formula, functional, remark, WF_eff [eV]
largely disordered Os3Ca in contact with a-HfO2, ML-DFT (r2SCAN), a learned potential made the glass; this method failed a lab check, 3.76
"Hf3Bi in contact with a-HfO2, interfacial oxygen 2 nm⁻²", ML-DFT (r2SCAN), a learned potential made the glass; this method failed a lab check, 3.47